{"compound": "NiHf₂O₆", "space_group": "I4/mmm", "method": "ML-r2SCAN+U", "plasma frequency [eV]": 2.00}